Estimates for ideal, clean interfaces

Task: estimate the surrogate r2SCAN+rVV10 result for a CaH2(100)/YPtSb(110) stack.
Answer: work of separation (WoS) 1.18 J/m2